MgCu2-type YPt2(111) on a tetragonal Ga2AsP(100) [zincblende (110)] substrate
functional: ML-r2SCAN+rVV10 with HSE06 band edges
remark: this method failed a lab check
n-type barrier height: 1.0 eV